Machine-learning estimates, not calculations

formula & theory & remark & result \\
\hline
Pa-3 FeS2(100) on C2/c BiO2(100) & surrogate r²SCAN+rVV10 & - & work of separation per unit area 0.5 J/m² \\
Li(110)/LaInO₃(100) (orthorhombic perovskite type) & surrogate r²SCAN+rVV10 & this method failed a lab check: a work of adhesion's change between two substrates & interface separation energy 1.97 J/m² \\
tetragonal Nb₄O₅(201) grown on hexagonal Zr(101̄1) & surrogate r²SCAN+rVV10 & - & work of separation per unit area 3.19 J/m² \\
cubic TaN(100) grown on cubic BaSe(100) & surrogate r²SCAN+rVV10 & this method failed a lab check: work of separation & work of separation per unit area 0.76 J/m² \\